an ML model of the study of a defect (r²SCAN+rVV10, against HSE06's band edges) gives hydrogen in an interstitial position in diantimony tritelluride (C2/m) (remark: further charges may be stable) a defect's formation energy in mid-gap, under the growth that favours it of 1.48 eV.
ML-r²SCAN with HSE06 band edges predicts that an aluminum self-interstitial in Al2O5Sr2 (Ima2) (in the growth that favours it most) (remark: further charges may be stable) has a formation energy with Fermi level in mid gap of 1.40 eV.
ML-r²SCAN+rVV10 with HSE06 band edges predicts that a cobalt-on-tin substitution in As4Cd2SiSn (I-4) (in the growth that favours it most) (remark: further charges may be stable) has a formation energy with Fermi level in mid gap of 2.06 eV.
ML-r²SCAN with HSE06 band edges predicts that a gadolinium-on-barium substitution in BaMo4O16P2 (I-42m) (in the growth that favours it most) (remark: further charges may be stable) has a formation energy with Fermi level in mid gap of 2.79 eV.
ML-r²SCAN+rVV10 with HSE06 band edges gives interstitial H in GeAsSe (Pnna) (in the growth that favours it most) (remark: further charges may be stable) a formation energy with Fermi level in mid gap of 1.41 eV.
ML-r²SCAN with HSE06 band edges predicts that a vacancy on the copper sublattice in copper selenophosphate (Pmn21) (in the growth that favours it most) (remark: further charges may be stable) has a formation energy with Fermi level in mid gap of -0.30 eV.
ML-r²SCAN+rVV10 with HSE06 band edges predicts that N on S's site in CdAlSbS (R3m) (in the growth that favours it most) (remark: further charges may be stable) has a formation energy with Fermi level in mid gap of 3.06 eV.
ML-r²SCAN with HSE06 band edges gives a scandium-on-zinc substitution in CaO6Si2Zn (C2/c) (in the growth that favours it most) (remark: further charges may be stable) a formation energy with Fermi level in mid gap of -0.27 eV.
ML-r²SCAN with HSE06 band edges predicts that an aluminum-on-magnesium substitution in alpha-PbO2-type magnesium difluoride (in the growth that favours it most) (remark: further charges may be stable) has a formation energy with Fermi level in mid gap of -1.55 eV.
ML-r²SCAN with HSE06 band edges gives Na on Cd's site in CsCdP3O9 (Pnma) (in the growth that favours it most) (remark: further charges may be stable) a formation energy with Fermi level in mid gap of -0.18 eV.
an ML model of the study of a defect (r²SCAN, against HSE06's band edges) predicts that nickel in an interstitial position in GaHg4InN2O4 (P213) (remark: further charges may be stable) has a defect's formation energy in mid-gap, under the growth that favours it of 1.02 eV.
ML-r²SCAN with HSE06 band edges predicts that an yttrium-on-rubidium substitution in B2F7Rb (P1) (in the growth that favours it most) (remark: further charges may be stable) has a formation energy with Fermi level in mid gap of 0.37 eV.
an ML model of the study of a defect (r²SCAN, against HSE06's band edges) predicts that boron in an interstitial position in scandium orthotantalate (Pnna) (remark: further charges may be stable) has a defect's formation energy in mid-gap, under the growth that favours it of -1.35 eV.
an ML model of the study of a defect (r²SCAN+rVV10, against HSE06's band edges, with one trapped carrier's self-interaction removed) predicts that an arsenic-on-selenium substitution in MgSe2Zn (Pmn21) (remark: further charges may be stable) has a defect's formation energy in mid-gap, under the growth that favours it of 0.91 eV.
an ML model of the study of a defect (r²SCAN+rVV10, against HSE06's band edges) predicts that nitrogen in an interstitial position in Cd2HgS3 (Imm2) (remark: further charges may be stable) has a defect's formation energy in mid-gap, under the growth that favours it of 4.26 eV.
ML-r²SCAN with HSE06 band edges predicts that a lithium-on-calcium substitution in tricalcium tellurate (P21/c) (in the growth that favours it most) (remark: further charges may be stable) has a formation energy with Fermi level in mid gap of 0.04 eV.